Surrogate-model predictions

compound, theory, work of separation per unit area [J/m^2]
orthorhombic ScSi(111) on rock-salt InTe(110), estimated r2SCAN+rVV10, 1.31
P2/c ZnWO4(010) on Pnma ScAlO3(110), estimated r2SCAN+rVV10, 0.98